tungsten disilicide (110)/single-layer molybdenum disulfide contact
functional: ML-r2SCAN+rVV10 with HSE06 band edges
remark: this method failed a lab check
electron barrier: 0.50 eV